# Predictions of a model fitted to DFT for possibly hypothetical materials (not first-principles results)

When a neutral Po vacancy in SnPo (space group P63/mmc) (Po-rich) is calculated with ML-r2SCAN meta-GGA, the defect formation energy is 1.65 eV.
We ran ML-r2SCAN meta-GGA on a neutral barium vacancy (V$_{Ba}$) in BaCu$_{2}$Si$_{2}$ (space group I4/mmm) (Ba-rich regime) and found that its defect formation energy is 3.67 eV.
We ran ML-r2SCAN meta-GGA on a neutral phosphorus vacancy (V$_{P}$) in Ca$_{5}$Al$_{2}$P$_{6}$ (space group Pbam) (P-rich regime) and found that its defect formation energy is 1.86 eV.
When a neutral oxygen vacancy (V$_{O}$) in Ba$_{2}$MgTeO$_{6}$ (space group Fm$\bar{3}$m) (O-rich regime) is calculated with ML-HSE06 hybrid DFT, the defect formation energy is 3.51 eV.
When a neutral tellurium vacancy (V$_{Te}$) in Na$_{2}$HfTe$_{2}$S (space group Immm) (Te-rich regime) is calculated with ML-r2SCAN+rVV10, the defect formation energy is 2.95 eV.
When a neutral silver vacancy (V$_{Ag}$) in Ba$_{5}$Sr$_{6}$MgAg$_{9}$Pt (space group R3m) (Ag-rich regime) is calculated with ML-r2SCAN meta-GGA, the defect formation energy is 0.31 eV.
When a neutral selenium vacancy (V$_{Se}$) in AuWSe$_{3}$ (space group P$\bar{3}$m1) (Se-rich regime) is calculated with ML-r2SCAN+rVV10, the defect formation energy is 2.42 eV.
When the neutral K vacancy (V_K) in K5RbO3 (space group C2/m) (in the potassium-rich limit) is calculated with ML-r2SCAN meta-GGA, the defect formation energy is 1.49 eV.
We ran ML-r2SCAN meta-GGA on a neutral Nb vacancy in Th2ZrNbSb2 (space group P-4m2) (Nb-rich) and found that its defect formation energy is 1.13 eV.
We ran ML-r2SCAN meta-GGA on a neutral copper vacancy (V$_{Cu}$) in Sr$_{2}$IrCuGa$_{4}$ (space group Amm2) (Cu-rich regime) and found that its defect formation energy is 0.83 eV.
When a neutral bismuth vacancy (V$_{Bi}$) in Pd$_{3}$Bi$_{2}$P (space group Cmc2$_{1}$) (Bi-rich regime) is calculated with ML-r2SCAN meta-GGA, the defect formation energy is 1.01 eV.
When a neutral selenium vacancy (V$_{Se}$) in ordered BaMg$_{3.5}$Zn$_{0.5}$Se$_{5}$ (space group P$\bar{3}$1m) (Se-rich regime) is calculated with ML-r2SCAN+rVV10, the defect formation energy is 3.65 eV.
We ran ML-r2SCAN+rVV10 on a neutral sulfur vacancy (V$_{S}$) in ordered CuBSe$_{1.5}$S$_{0.5}$ (space group C2) (S-rich regime) and found that its defect formation energy is 3.09 eV.
When a neutral indium vacancy (V$_{In}$) in Sc$_{2}$MgIn$_{5}$ (space group Amm2) (In-rich regime) is calculated with ML-r2SCAN meta-GGA, the defect formation energy is 0.87 eV.
When a neutral iridium vacancy (V$_{Ir}$) in IrPt (space group R$\bar{3}$m) (Ir-rich regime) is calculated with ML-r2SCAN meta-GGA, the defect formation energy is 1.02 eV.
We ran ML-r2SCAN+rVV10 on a neutral tellurium vacancy (V$_{Te}$) in La$_{3}$Sc$_{2}$Bi$_{15}$Te$_{30}$ (space group P2$_{1}$/m) (Te-rich regime) and found that its defect formation energy is 1.29 eV.
We ran ML-r2SCAN meta-GGA on a neutral gallium vacancy (V$_{Ga}$) in GaAs (space group F$\bar{4}$3m) (Ga-rich regime) and found that its defect formation energy is 3.64 eV.
We ran ML-r2SCAN+U on a neutral fluorine vacancy (V$_{F}$) in Na$_{2}$ZnUF$_{8}$ (space group I$\bar{4}$m2) (F-rich regime) and found that its defect formation energy is 5.06 eV.
We ran ML-r2SCAN meta-GGA on a neutral Re vacancy in Re11C3N4 (space group R-3) (Re-rich) and found that its defect formation energy is 2.26 eV.
When a neutral carbon vacancy (Vac$_{C}$) in V$_{3}$TaC$_{4}$ (space group Cmmm) (C-rich regime) is calculated with ML-r2SCAN meta-GGA, the defect formation energy is -0.15 eV.
When a neutral Cd vacancy in CdLi (space group P4/nmm) (Cd-rich) is calculated with ML-r2SCAN meta-GGA, the defect formation energy is 0.84 eV.
When a neutral gadolinium vacancy (V$_{Gd}$) in Gd$_{3}$ScO$_{6}$ (space group R$\bar{3}$) (Gd-rich regime) is calculated with ML-r2SCAN+rVV10, the defect formation energy is 13.55 eV.
When a neutral S vacancy in NaBiS2 (space group C2/c) (S-rich) is calculated with ML-r2SCAN+rVV10, the defect formation energy is 2.00 eV.
When a neutral silicon vacancy (V$_{Si}$) in Ti$_{3}$SiC (space group Cmcm) (Si-rich regime) is calculated with ML-r2SCAN meta-GGA, the defect formation energy is 3.41 eV.